crystal; symmetry; system; functional; remark; result
ZrCo5Sb; P4/mmm, tetragonal; -; ML-r2SCAN; -; K0 130 GPa
BaTaF7; Pa-3, cubic; W_Ta; ML-DD-RSH-CAM; further charges may be stable; trap level Et − Ev (+/0) 6.3 eV
interface of AlAs0.75P0.25 with In0.5Ga0.5As0.1875P0.8125 (substrate: AlAs0.75P0.25(001)); -; -; ML-HSE06 + SOC; this method failed a lab check; valence band lineup (AlAs0.75P0.25 measured from In0.5Ga0.5As0.1875P0.8125) -0.4 eV
CrCo10Ir3N5 (110); P4/n, tetragonal; -; ML-r2SCAN; -; electron work function 4.7 eV
NpPt8; I4/mmm; (301) surface; ML-BEEF-vdW, on RPBE's structures; -; E_ads(O) from BEEF-vdW 0.3 eV
low-temperature LaIr2Si2 (001); -; -; ML-r2SCAN; -; ΔE_ads(CO) at the r²SCAN level -1.4 eV
Cs2CuHgCl6; I4/mmm, tetragonal; -; ML-r²SCAN+U+rVV10; -; effective hole mass 1.3 m_e
Hf2RuNiBi2; I-42d, tetragonal; -; ML-r2SCAN; -; ΔHf -0.4 eV atom⁻¹
interface of Cd0.5Mg0.5Se0.75Te0.25 with In0.5Ga0.5As (substrate: InP(001)); -; -; ML-HSE06 + SOC; this method failed a lab check; valence band lineup (Cd0.5Mg0.5Se0.75Te0.25 measured from In0.5Ga0.5As) -0.7 eV
LiBe2InTe4; I-42m; -; ML-HSE06; -; predicted VBM–CBM gap 2.2 eV
amorphous Si44C47O9 at 2.305 g/cm³; -; -; ML-r²SCAN+rVV10; a learned potential made the glass; formation energy -0.1 eV atom⁻¹
ordered Pt3Si0.2Sn0.8 (221); P4/mmm, tetragonal; -; ML-r2SCAN; -; r²SCAN adsorption energy of H -0.8 eV
CoCr3(PO4)4; Pm; -; ML-r²SCAN+U+rVV10; -; effective hole mass 5 m_e
Zn3MoN4; I-42m, tetragonal; -; ML-r2SCAN; -; K0 166 GPa
FeZn/a-HfO2 stack; -; -; ML-r2SCAN; "a learned potential made the glass; this method failed a lab check"; gate electrode EWF 3.8 eV
ordered ZnSe0.25S0.75; P-43m, cubic; zinc vacancy migration, ion charge: 2, path: the easiest; ML-HSE06 on a learned potential's paths; -; migration barrier Em 1.1 eV